* BaTiO3–LaScO3 heterointerface, (001) orientation, at the in-plane lattice constant of AgNbO3: an ML model of a dielectric-dependent hybrid + spin-orbit coupling (remark: this method failed a lab check) VBM of BaTiO3 relative to LaScO3 0.2 eV